Crystal	Symmetry	Method	Result
Sc5Si3	P63/mcm, hexagonal	ML-r²SCAN, quasi-harmonic to first order	r²SCAN orientation-averaged coefficient of linear thermal expansion at 300 K 10 ×10⁻⁶ K⁻¹
Sr2CaCdSi2Sn2As8	P-1, triclinic	ML-r²SCAN+rVV10	average linear thermal expansion coefficient at 300 K 11 ×10⁻⁶ K⁻¹
MnTe	I41/amd, tetragonal	ML-r2SCAN	average linear thermal expansion coefficient at 300 K 13 ×10⁻⁶ K⁻¹
Ga12RhTb4	Im-3m, cubic	ML-r²SCAN, quasi-harmonic to first order	r²SCAN orientation-averaged coefficient of linear thermal expansion at 300 K 14 ×10⁻⁶ K⁻¹
ordered GaSb0.125As0.875	F-43m, cubic	ML-r2SCAN	average linear thermal expansion coefficient at 300 K 7 ×10⁻⁶ K⁻¹
C12H12O2	C2	ML-r2SCAN	average linear thermal expansion coefficient at 300 K 23 ×10⁻⁶ K⁻¹
InSb2	P21/c, monoclinic	ML-r²SCAN, quasi-harmonic to first order	r²SCAN orientation-averaged coefficient of linear thermal expansion at 300 K 7 ×10⁻⁶ K⁻¹
Ba3Ca2Ge5O15	P63/mmc	ML-r²SCAN, quasi-harmonic to first order	r²SCAN orientation-averaged coefficient of linear thermal expansion at 300 K 9 ×10⁻⁶ K⁻¹
Au10Cr6AlZr3	Pm-3n, cubic	ML-r2SCAN	average linear thermal expansion coefficient at 300 K 13 ×10⁻⁶ K⁻¹
CrO(PO4)	I213	ML-r2SCAN	average linear thermal expansion coefficient at 300 K 13 ×10⁻⁶ K⁻¹
GdAsO4	I41/a, tetragonal	ML-r²SCAN, quasi-harmonic to first order	r²SCAN orientation-averaged coefficient of linear thermal expansion at 300 K 7 ×10⁻⁶ K⁻¹
GaCuPdLa	R3m, rhombohedral	ML-r²SCAN, quasi-harmonic to first order	r²SCAN orientation-averaged coefficient of linear thermal expansion at 300 K 13 ×10⁻⁶ K⁻¹
Cu5LaSi	Pnma, orthorhombic	ML-r²SCAN, quasi-harmonic to first order	r²SCAN orientation-averaged coefficient of linear thermal expansion at 300 K 15 ×10⁻⁶ K⁻¹
MgLi	Pnma, orthorhombic	ML-r²SCAN, quasi-harmonic to first order	r²SCAN orientation-averaged coefficient of linear thermal expansion at 300 K 27 ×10⁻⁶ K⁻¹
Bi2MnSmS8	P-3m1, trigonal	ML-r²SCAN, quasi-harmonic to first order	r²SCAN orientation-averaged coefficient of linear thermal expansion at 300 K 15 ×10⁻⁶ K⁻¹
Y2CrCu2Si5Ni3	Pnma, orthorhombic	ML-r²SCAN, quasi-harmonic to first order	r²SCAN orientation-averaged coefficient of linear thermal expansion at 300 K 11 ×10⁻⁶ K⁻¹